Values estimated by a neural network for known or invented materials:

Compound; Space group; Theory; Heat capacity per unit mass at constant volume and 298 K [J g⁻¹ K⁻¹]
AuAg₄; Ccce; ML-r²SCAN; 0.194
Mg3Sn; Pm-3n; ML-r²SCAN; 0.497